# Approximate values from a learned model for real and hypothetical materials

According to ML-r²SCAN, Th3Zr3Ti6Ge4Rh2 (P-62m) has a reflectance dip wavelength of 455 nm.
According to ML-r2SCAN with HSE06 band edges, a H interstitial (H$_{i}$) in SrHfN$_{2}$ (R$\bar{3}$m) (growth conditions most conducive to defect formation) (remark: further charges may be stable) has a defect formation energy ΔH$_{D}$,q (q = -1, E$_{F}$ = E$_{V}$) of 3.04 eV.